These calculated values have been blurred a little, so none is exact

formula, case, functional, binding energy with the Fermi level at the conduction band's bottom [eV]
monoclinic HfO2, Sc_Hf-Cu_i pair, approximate HSE06, -0.1